Estimated by a model fitted to DFT

Task: estimate the ML-estimated r2SCAN+rVV10 result for a fcc Ag(110)/rhombohedral Pt₃Te₄(0001) stack.
Answer: work of separation 1.13 J/m²